Rough figures, taken from calculations and perturbed at random

wurtzite ZnO, Si-on-Zn substitution paired with Sn substituting for Zn at nearest-neighbour distance by approximate HSE06 -> binding energy at E_F = the conduction band's bottom 0.05 eV
polar orthorhombic HfO2, scandium on the hafnium site paired with a tantalum atom occupying a hafnium site by approximate HSE06 (remark: some electrons of Sc_Hf–Ta_Hf(-6) may be the host's own; Sc_Hf–Ta_Hf(-6) may not be converged; some electrons of Ta_Hf(-5) may be the host's own; Ta_Hf(-5) may not be converged) -> defect-pair binding energy for Sc_Hf(-1) + Ta_Hf(-5) → Sc_Hf–Ta_Hf(-6) -0.7 eV
θ-Al2O3, nearest-neighbour pair of substitutional Ga on the Al site and one N atom in place of a host O atom by approximate HSE06 -> reaction energy gain for Ga_Al(0) + N_O(+3) → Ga_Al–N_O(+3) -0.58 eV
silicon, indium in place of one silicon atom next to a silicon vacancy by approximate HSE06 -> binding energy (Fermi level at the valence band's top) 2.56 eV